Neural-network predictions for real and hypothetical materials (not first-principles results)

- amorphous P–Te–S (17 at.% P, 48 at.% Te and 35 at.% S): ML-r2SCAN+rVV10 (remark: a learned potential made the glass) tensile modulus 17 GPa
- amorphous Ga62As38 oxide: ML-r2SCAN (remark: a learned potential made the glass) static dielectric constant 10
- cubic BaSrHf2O6(331) surface in Fm-3m, from the bulk band edges: ML-r2SCAN IP 5.9 eV
- AgTaMoS4 in P4/mmm: ML-r2SCAN+rVV10 unscreened plasma frequency 2.4 eV
- CaTi0.75Ge0.25O3/AgTaO3, pseudomorphic on La0.5Y0.5ScO3(001): an ML model of a dielectric-dependent hybrid + SOC (remark: this method failed a lab check) CBM of AgTaO3 relative to CaTi0.75Ge0.25O3 0.0 eV
- amorphous Nb0.53Zr0.47Ox: ML-r2SCAN+rVV10 (remark: a learned potential made the glass) tensile modulus 100 GPa
- Ruddlesden-Popper Rb2CdCl4, substitutional Er on the Cd site, at the chemical potential limit most favorable to the defect: ML-r2SCAN+rVV10 with HSE06 band edges (remark: further charges may be stable) ΔH_f (E_F = E_VBM + E_g/2) -0.6 eV
- Zn3Mn on an amorphous ZrO2 substrate, with 7 interfacial O atoms per nm²: ML-r2SCAN (remark: a learned potential made the glass) work of separation W_sep without relaxation 3.0 J m⁻²
- TcP22 in Fd-3m: ML-r2SCAN shear modulus μ 39 GPa
- Mn2GeO4 in Pnma, at 300 K: ML-r2SCAN+U phonon thermal conductivity of the isotopically pure crystal 4 W/m·K
- Nb2AlC on β-Ga2O3(001): ML-r2SCAN specific interface energy γ_i -1.0 J m⁻²
- Pm-3m SrHg (111) deposited on Pmn2_1 Cu2CdGeS4 (110): ML-r2SCAN+rVV10 (remark: this method failed a lab check) separation work 1.4 J m⁻²